Predictions of a model fitted to DFT for possibly hypothetical materials

ML-r²SCAN run on Ir2P on AlGaN2(10-10) finished: interfacial energy = 1.47 J m⁻²
ML-r²SCAN run on RbFe4P12 (Im-3, No. 204), Fe/Rb site exchange, charge: 0 finished: close anti-site pair energy = 6.07 eV
ML-r2SCAN+rVV10 run on Ba5Bi2AsO (Cmc2_1, No. 36) finished: modulus of rigidity (G) = 12.5 GPa
ML-r2SCAN with HSE06 band edges run on YTaO4 (C2/c), Mo on Ta's site (remark: further charges may be stable) finished: (0/−) level relative to the valence band maximum = 4.17 eV
ML-r2SCAN with hybrid band edges run on amorphous Nb1O1.52N0.65 on GaN (remark: a learned potential made the glass; this method failed a lab check) finished: Ec(Nb1O1.52N0.65) - Ec(GaN) = 0.18 eV
ML-HSEsol run on Ca7In16PdTe16 (C2/m) finished: predicted Eg = 0.16 eV
ML-r²SCAN run on (100) Sr15Cu8PdO24 surface (C2, No. 5) finished: ionization potential = 2.99 eV
ML-r²SCAN run on SmMg3Bi (P4/nmm) finished: plasma energy = 4.05 eV
an ML model of a dielectric-dependent hybrid + SOC run on interface of β-Al0.25In0.25Ga1.5O3 with β-Al0.75In0.5Ga0.75O3 grown on β-AlGaO3(010) (remark: this method failed a lab check) finished: Ec(β-Al0.75In0.5Ga0.75O3) - Ec(β-Al0.25In0.25Ga1.5O3) = -0.08 eV
ML-HSE06 run on Mn4TiH2Si4B2O18 (P-1, No. 2) finished: optical dielectric constant = 3.02
ML-r2SCAN+rVV10 run on amorphous Sb32Ge21Se47 (remark: a learned potential made the glass) finished: formation energy per atom (E_form) = -0.10 eV atom⁻¹
ML-r2SCAN+rVV10 run on melt-quenched amorphous tantalum indium gallium oxide (In/(Ta+In+Ga) = 0.13, Ga/(Ta+In+Ga) = 0.11) (remark: a learned potential made the glass) finished: formation energy per atom (E_form) = -2.83 eV atom⁻¹
ML-HSE06 run on SrCu2O3 (Cmmm) finished: optical dielectric constant = 4.66
ML-r²SCAN run on ScPd2Si2 (I4/mmm, No. 139), neutral missing Si atom, Si-rich growth conditions finished: defect formation energy = 1.95 eV
ML-HSE06 run on Fe2NiO3F2 (Cccm, No. 66) finished: optical dielectric constant = 4.22
ML-r²SCAN run on ZrNi2Zn3 (P6/mmm) finished: plasma energy = 4.50 eV